Predictions of a model fitted to DFT for possibly hypothetical materials (not calculations)

ML-HSE06 with spin–orbit coupling run on junction between GaP0.5625As0.4375 and In0.8125Al0.1875As0.75P0.25 on InP(110) (remark: this method failed a lab check) finished: conduction-band edge of In0.8125Al0.1875As0.75P0.25 above that of GaAs0.4375P0.5625 = 0.02 eV